Estimated by a model fitted to DFT

Compound & Theory & Remark & Result \\
\hline
Sm(0001) [P6$_3$/mmc]/IrGe$_4$(0001) [P3$_1$21] junction & ML-estimated r2SCAN+rVV10 & - & interface separation energy 3.34 J m⁻² \\
Rh(111) [Fm$\bar{3}$m]/Tc(0001) [P6$_3$/mmc] junction & ML-estimated r2SCAN+rVV10 & - & interface separation energy 6.16 J m⁻² \\
ZrGe(110) [Pnma]/RbCaF$_3$(110) [Pm$\bar{3}$m] junction & ML-estimated r2SCAN+rVV10 & this method failed a lab check: work of separation & interface separation energy 1.1 J m⁻² \\
PrCd(100) [Pm$\bar{3}$m]/Cs$_2$PbCl$_6$(111) [Fm$\bar{3}$m] junction & ML-estimated r2SCAN+rVV10 & this method failed a lab check: work of separation & interface separation energy 1.98 J m⁻² \\
R-3m PtTe(0001) on I4/mmm Ba2ZnN2(001) & ML-estimated r2SCAN+rVV10 & this method failed a lab check: work of separation & interface separation energy 0.97 J m⁻² \\
CuAl$_2$(101) [I4/mcm]/ZrC(100) [Fm$\bar{3}$m] junction & ML-estimated r2SCAN+rVV10 & - & interface separation energy 2.45 J m⁻² \\
Cu(111) [Fm$\bar{3}$m]/CdTe(100) [F$\bar{4}$3m] junction & ML-estimated r2SCAN+rVV10 & this method failed a lab check: work of separation & interface separation energy 1.09 J m⁻² \\
Fm-3m PrH2(110) on R-3m RbSmO2(10-14) & ML-estimated r2SCAN+rVV10 & this method failed a lab check: work of separation & interface separation energy 0.99 J m⁻² \\
FeSn(20$\bar{2}$1) [P6/mmm]/Li(110) [Im$\bar{3}$m] junction & ML-estimated r2SCAN+rVV10 & - & interface separation energy 1.71 J m⁻² \\
Pb(111) deposited on Si$_3$N$_4$(10$\bar{1}$0) (α-silicon nitride structure) & ML-estimated r2SCAN+rVV10 & this method failed its lab check & work of interfacial separation per unit area 1.24 J m⁻² \\
TiN(100) [Fm$\bar{3}$m]/PtSn$_2$(110) [Fm$\bar{3}$m] junction & ML-estimated r2SCAN+rVV10 & - & interface separation energy 1.03 J m⁻² \\
Co2FeAl(111) deposited on Ag2BaSnSe4(010) & ML-estimated r2SCAN+rVV10 & this method failed a lab check: work of separation & interface separation energy 2.24 J m⁻² \\
Cu(111) [Fm$\bar{3}$m]/VNi$_3$(001) [I4/mmm] junction & ML-estimated r2SCAN+rVV10 & - & interface separation energy 4.04 J m⁻² \\
hexagonal CdSe(0001)B deposited on RbLaS2(0001) & ML-estimated r2SCAN+rVV10 & - & interface separation energy 0.6 J m⁻² \\
AuZn(110) [Pm$\bar{3}$m]/La$_2$BiO$_2$(101) [I4/mmm] junction & ML-estimated r2SCAN+rVV10 & - & interface separation energy 1.29 J m⁻² \\
SrN$_6$(011) [Fddd]/XeF$_2$(101) [I4/mmm] junction & ML-estimated r2SCAN+rVV10 & - & interface separation energy 0.32 J m⁻² \\